Estimated by a model fitted to DFT

crystal, method, remark, work of separation [J/m²]
cubic Ti3InN(111)/rhombohedral RbDyO2(0001) stack, ML-predicted r2SCAN+rVV10, this method failed a lab check: work of separation, 0.5
cubic Cu3Au(110)/tetragonal Cr5B3(001) stack, ML-predicted r2SCAN+rVV10, -, 4
trigonal Sc2C(0001)/tetragonal IrO2(100) stack, ML-predicted r2SCAN+rVV10, -, 5.7
cubic Fe(110)/cubic CuS2(110) stack, ML-predicted r2SCAN+rVV10, -, 2.9